Surrogate-model predictions

{"compound": "quartz (SiO2)", "space_group": "P3221", "system": "Se_O-Mg_Si", "method": "ML-DFT-HSE06", "remark": "shallow levels aren't counted", "E_CBM - E(0/+1) [eV]": 5.2}
{"compound": "monoclinic Ga2O3", "system": "Cl_i-La_Ga", "method": "surrogate DFT-HSE06", "remark": "shallow levels aren't counted", "E_CBM - E(-1/0) [eV]": 0.7}
{"compound": "ZnGaInO4", "space_group": "P2/m", "system": "Li_In-B_Ga, ordered alloy phase", "method": "ML-predicted DFT-HSE06", "remark": "shallow levels aren't counted", "E_CBM - E(-2/-1) [eV]": 1.72}
{"compound": "diamond cubic Si", "space_group": "Fd-3m", "system": "Ni_i-Au_Si", "method": "surrogate DFT-HSE06", "remark": "shallow levels aren't counted", "E_CBM - E(0/+1) [eV]": 0.94}
{"compound": "B4 ZnO", "system": "N_i-N_O", "method": "surrogate DFT-HSE06", "remark": "shallow levels aren't counted", "E_CBM - E(+2/+3) [eV]": 2.29}